{"compound": "Mg5Pd9P7", "space_group": "R3", "method": "ML-r2SCAN", "hyperbolic window width [eV]": 0.000}